{"formula": "La-Mg-Ir compound La3Mg3Ir", "sg": "Fd-3m, cubic", "case": "(3 1 1) surface plane", "xc": "ML-r2SCAN", "γ_surf [J/m2]": 0.86}